These calculated values have been blurred a little, so none is exact

Crystal & Space group & Case & Theory & Remark & Result \\
\hline
2H-MoS2 & P63/mmc & Ti at a site normally held by Mo immediately neighbouring Se at a site normally held by S & approximate HSE06 & - & binding energy (positive if they attract) (Se_S(0) + Ti_Mo(-1) → Se_S–Ti_Mo(-1)) 0.16 eV \\
α-quartz SiO2 & - & C on O's site next to P on Si's site & approximate HSE06 & - & charge-neutral pair binding energy 3.5 eV \\
germanium & - & complex of In occupying one Ge site and one P atom in place of a host Ge atom at nearest-neighbour separation & approximate HSE06 & - & fixed-charge binding energy for In_Ge(-1) + P_Ge(+1) → In_Ge–P_Ge(0) 0.57 eV \\
wurtzite ZnO & - & Mg on Zn's site next to interstitial Li & approximate HSE06 & - & binding energy (positive if they attract) (Fermi level at the valence band's top) -0.03 eV \\
bixbyite Sc2O3 & - & Si at a site normally held by Sc next to a single H interstitial & approximate HSE06 & - & binding energy (positive if they attract) (between neutral defects) 3.69 eV \\
alpha-Al2O3 & - & nearest-neighbor pair of N at an O site and substitutional F on the O sublattice & approximate HSE06 & F_O–N_O(+4) may not be converged; the host may rearrange around F_O–N_O(+4) & fixed-charge binding energy (q = +4) -1.05 eV \\
monoclinic HfO2 & - & niobium atom occupying a hafnium site paired with a V_Hf vacancy & approximate HSE06 & Nb_Hf–v_Hf can rearrange into a lower defect; v_Hf(-4) may not be converged & equilibrium binding energy at mid-gap 1.7 eV \\
crystalline InGaZnO4, with Ga and Zn ordered in rows & - & Sn_In substitutional defect directly beside a single Al atom replacing Ga & approximate HSE06 & - & binding energy of the +1 complex 0.42 eV \\
beta-Si3N4 & - & nearest-neighbour configuration of one C atom in place of a host N atom and the Al-on-Si substitution & approximate HSE06 & - & binding energy of the neutral pair 1.12 eV \\
wurtzite GaN & - & B on Ga's site next to Mn on Ga's site & approximate HSE06 & - & pair binding energy at total charge +1 -0.02 eV \\
wurtzite AlN & - & Si occupying one Al site with Zn substituting for Al as its nearest neighbour & approximate HSE06 & - & defect-pair binding energy for Si_Al(+1) + Zn_Al(-1) → Si_Al–Zn_Al(0) 0.6 eV \\
bixbyite In2O3 & - & nearest-neighbor pair of a fluorine interstitial and zirconium at an indium site & approximate HSE06 & F_i can rearrange into a lower defect & fixed-charge binding energy (q = 0) 0.63 eV \\
diamond cubic Si & Fd-3m & Ge replacing a Si atom paired with an extra, interstitial Co atom & approximate HSE06 & - & binding energy at E_F = the valence band's top 0.03 eV \\
hexagonal La2O3 & P-3m1 & one N atom in place of a host O atom paired with a single H interstitial at nearest-neighbour distance & approximate HSE06 & - & binding energy of the complex formed via N_O(-1) + H_i(-1) → N_O–H_i(-2) -0.06 eV \\
beta-Ga2O3 & C2/m & Al on Ga's site next to Be on Ga's site & approximate HSE06 & - & energy released by the reaction Al_Ga(0) + Be_Ga(-1) → Al_Ga–Be_Ga(-1) -0.3 eV \\
zinc-blende ZnSe & F-43m & indium substituting for zinc paired with a nitrogen atom occupying a selenium site & approximate HSE06 & - & binding energy of the neutral pair 3.41 eV \\
monoclinic ZrO2 & P21/c & Hf_Zr-La_Zr complex & approximate HSE06 & - & energy lowering upon pairing, Hf_Zr(0) + La_Zr(0) → Hf_Zr–La_Zr(0) 0.1 eV \\
zinc-blende InP & - & In vacancy beside Be in place of one In atom & approximate HSE06 & Be_In–v_In(0) can rearrange into a lower defect; the host may rearrange around Be_In–v_In(0); Be_In–v_In can rearrange into a lower defect; v_In(0) can rearrange into a lower defect; the host may rearrange around v_In(0); v_In can rearrange into a lower defect & binding energy for Be_In(-1) + v_In(0) + h⁺ → Be_In–v_In(0) 2.17 eV \\
beta-SiC & - & substitutional nitrogen on the carbon sublattice paired with a vacant carbon site & approximate HSE06 & - & binding energy (positive if they attract) (Fermi level at mid-gap) -1.19 eV \\
zinc-blende ZnS & - & one H atom in an interstitial position next to the V_Zn defect & approximate HSE06 & the host may rearrange around v_Zn–H_i(+1) & binding energy (positive if they attract) (v_Zn(0) + H_i(+1) → v_Zn–H_i(+1)) 1.18 eV \\
HfZrO4 & Pc & Si on Hf's site next to W on Hf's site, an ordered alloy & approximate HSE06 & - & binding energy (positive if they attract) (Si_Hf(0) + W_Hf(-1) → Si_Hf–W_Hf(-1)) 0.69 eV \\
rutile GeO2 & P42/mnm & Si on Ge's site next to Si on Ge's site & approximate HSE06 & - & energy gain upon Si_Ge(0) + Si_Ge(0) → Si_Ge–Si_Ge(0) 0.11 eV \\
h-BN & - & nitrogen at a boron site next to a hydrogen atom at an interstitial site & approximate HSE06 & - & fixed-charge binding energy for N_B(0) + H_i(+1) → N_B–H_i(+1) 1.43 eV \\
fluorite CaF2 & - & 1NN complex of O at a site normally held by F with a vacant F site & approximate HSE06 & - & complex binding energy, O_F(0) + v_F(+1) → O_F–v_F(+1) -0.01 eV \\